H on Se's site in CuInSeS (Cc) (in the growth that favours it most) was studied in ML-r2SCAN with HSE06 band edges (remark: further charges may be stable), where its formation energy (EF = Eg/2) equals 1.4 eV.
Within ML-r2SCAN with HSE06 band edges, V on Te's site in V2Te2O9 (P21/c) (in the growth that favours it most) (remark: further charges may be stable) is found to have a formation energy (EF = Eg/2) of 1.3 eV.
S on O's site in Mg3B7O13S (I-4c2) (in the growth that favours it most) was studied in ML-r2SCAN+rVV10 with HSE06 band edges (remark: further charges may be stable), where its formation energy (EF = Eg/2) equals 1.7 eV.
An Al-for-Zn substitution in Zn₄TeSe₃ (P4̄3m, No. 215) (optimal growth conditions for forming the defect) was studied in ML-r2SCAN+rVV10 with HSE06 band edges (remark: further charges may be stable), where its formation energy (EF = Eg/2) equals -0.1 eV.